Crystal, Symmetry, Functional, Cohesive energy Ec [eV/atom]
Mg2CoIn8, P4/mmm, ML-r²SCAN, 2.5
orthorhombic GaIr2As4Te, Pnnm, ML-r²SCAN, 4.2
Ba4La6Zn3Sb2C5, P3m1, ML-r²SCAN, 4.5
trigonal RhLiCsF6, P3m1, ML-r²SCAN, 3.8
tetragonal SiPtCu6, P4/mmm, ML-r²SCAN, 4.3
monoclinic AgSbTe, C2/m, ML-r²SCAN, 2.6
orthorhombic CuSi2, Pmma, ML-r²SCAN, 4.3
orthorhombic Pa2Pt2In2Sn7O24, Imm2, ML-r²SCAN, 5.3